Estimates for ideal, clean interfaces

Crystal & Functional & Remark & Work of separation [J/m²] \\
\hline
P63/mmc La(0001) on I41/amd NbBO4(110) & ML-predicted r2SCAN+rVV10 & this method failed a lab check: work of separation & 2.08 \\
hexagonal ScTe (10-10)/orthorhombic Fe3Al2Si4 (001) & ML-predicted r2SCAN+rVV10 & - & 1.34 \\
hexagonal NiAs (10-11)/TiSi2 (021) [Cmcm] & ML-predicted r2SCAN+rVV10 & - & 2.49 \\
cubic HoTl (110)/rhombohedral NdAlO3 (10-14) & ML-predicted r2SCAN+rVV10 & this method failed a lab check: work of separation & 1.85 \\
P63/mcm Nb5N6(0001) on Fm-3m VH2(111) & ML-predicted r2SCAN+rVV10 & - & 2.19 \\
cubic NdSe (100)/tetragonal TaBO4 (110) & ML-predicted r2SCAN+rVV10 & this method failed a lab check: work of separation & 1.24 \\
hexagonal PbI2 (0001)/tetragonal FeGa3 (111) & ML-predicted r2SCAN+rVV10 & - & 0.43 \\
R-3m KErS2(10-11) on P-3m1 MgI2(0001) & ML-predicted r2SCAN+rVV10 & - & 0.17 \\
tetragonal Ni2B (110)/cubic ScNi2 (111) & ML-predicted r2SCAN+rVV10 & - & 4.3 \\
cubic Pb (100)/orthorhombic AgCuS (010) & ML-predicted r2SCAN+rVV10 & this method failed a lab check: work of separation & 0.6 \\
cubic Ca (110)/hexagonal AlB2 (0001) & ML-predicted r2SCAN+rVV10 & - & 2.56 \\
orthorhombic FeB (110)/tetragonal Sn (110) & ML-predicted r2SCAN+rVV10 & - & 1.75 \\